Machine-learning estimates, not calculations

* TaN-terminated ε-TaN-structured TaN (0001)/Pt3Sn (111) interface: ML-predicted r²SCAN+rVV10 (remark: this method has passed no lab check, and failed one on pairs that react) work of separation (WoS) 2.31 J/m^2
* I41/amd Sn (110)/I-42d CuInTe2 (103) junction: ML-predicted r²SCAN+rVV10 (remark: this method failed a lab check: work of separation) work of interfacial separation 0.75 J/m^2
* Pbcn W2C (010)/P63/mmc Zr (0001) junction: ML-predicted r²SCAN+rVV10 work of interfacial separation 5.14 J/m^2
* Fm-3m SrS (100)/P63mc KSnAs (10-10) junction: ML-predicted r²SCAN+rVV10 work of interfacial separation 0.51 J/m^2
* Cmcm TiSi2 (021)/P63/mmc Pm (0001) junction: ML-predicted r²SCAN+rVV10 work of interfacial separation 2.81 J/m^2
* Fm-3m NaBr (100)/P212121 KAs (001) junction: ML-predicted r²SCAN+rVV10 work of interfacial separation 0.28 J/m^2
* R-3m PdCoO2 (0001)/P-3m1 MgBr2 (0001) junction: ML-predicted r²SCAN+rVV10 (remark: this method failed a lab check: work of separation) work of interfacial separation 0.99 J/m^2
* P63/mmc Ru (0001)/R-3m KErS2 (0001) junction: ML-predicted r²SCAN+rVV10 (remark: this method failed a lab check: work of separation) work of interfacial separation 0.45 J/m^2
* Pm-3m ScRh3 (111)/Pm-3m YbIn (111) junction: ML-predicted r²SCAN+rVV10 work of interfacial separation 3.28 J/m^2
* Fm-3m NdSe(100) on P-3m1 PtTe2(0001): ML-predicted r²SCAN+rVV10 work of interfacial separation 0.92 J/m^2
* P6/mmm LaGa2 (10-12)/P4/nmm BaHfN2 (001) junction: ML-predicted r²SCAN+rVV10 (remark: this method failed a lab check: work of separation) work of interfacial separation 1.3 J/m^2
* P6/mmm YCu5 (0001)/Fm-3m AcH2 (110) junction: ML-predicted r²SCAN+rVV10 work of interfacial separation 1.58 J/m^2
* P63/mmc NiSb (10-10)/Im-3m Na (111) junction: ML-predicted r²SCAN+rVV10 work of interfacial separation 1.39 J/m^2
* Fm-3m Co (100)/Pnnm Ti2Se (100) junction: ML-predicted r²SCAN+rVV10 work of interfacial separation 4.16 J/m^2
* P63/mmc Ti (0001)/Cmcm TiSi2 (021) junction: ML-predicted r²SCAN+rVV10 work of interfacial separation 4.18 J/m^2
* P6/mmm AlB2(10-11) on P63/mmc Ti2InN(10-10): ML-predicted r²SCAN+rVV10 work of interfacial separation 1.81 J/m^2